# Learned estimates of DFT results (not first-principles results)

| Compound | Space group | System | Functional | Remark | Result |
|---|---|---|---|---|---|
| Sr3O2S | P-3m1 | (10-10) face, from the bulk band edges | ML-r2SCAN+rVV10 | - | VBM depth below vacuum 4.7 eV |
| NaCa2Y3In2Te8 | C2/m | temperature: 300 | ML-r²SCAN | - | mean κ_lat at 300 K with no phonon–isotope scattering (r2SCAN phonon BTE) 1.4 W/m·K |
| double perovskite La2MgZrO6 | - | (1 1 -2) face | ML-r2SCAN+rVV10 | - | γ_surf 1.4 J/m^2 |
| InAl3P4 | P2/m | (1 1 -1) face | ML-r2SCAN+rVV10 | - | γ_surf 0.9 J/m^2 |
| Li20Bi9P3 | P3 | - | ML-GGA-PBEsol | - | G-modulus 17 GPa |
| amorphous Si62Ba26Ir12 oxynitride with 35% N | - | - | ML-r²SCAN | a learned potential made the glass | DC dielectric constant 10 |
| Sr3Zn2Fe3 | Cmcm | - | ML-r²SCAN | - | formation enthalpy 0.1 eV per atom |
| Si with a Ca2Lu2O5 overlayer | - | - | ML-r2SCAN with hybrid band edges | a learned potential made the glass; this method failed a lab check | CBO (Ca2Lu2O5 − Si) 1.4 eV |